ML-r²SCAN predicts that ordered Mg0.5Zn0.5Ge0.5Si0.5N2 in P-1 has an ε_inf of 4.72.